compound & method & remark & eWF [eV] \\
\hline
WSi3 gate electrode on a-HfSiO4 & ML-r2SCAN meta-GGA & a learned potential made the glass; this method failed a lab check & 4.37 \\
Ga3Zn gate electrode on a-Al2O3 & ML-r2SCAN meta-GGA & a learned potential made the glass; this method failed a lab check & 3.88 \\
Ir3Sc gate electrode on a-SiO2 & ML-r2SCAN meta-GGA & a learned potential made the glass; this method failed a lab check & 4.05 \\
largely disordered RuZr gate electrode on a-Al2O3 & ML-r2SCAN meta-GGA & a learned potential made the glass; this method failed a lab check & 3.69 \\